ML estimates for real and hypothetical materials:

compound	symmetry	functional	formation energy [eV per atom]
LiPa$_3$O$_8$	No. 139	ML-r2SCAN meta-GGA	-3.74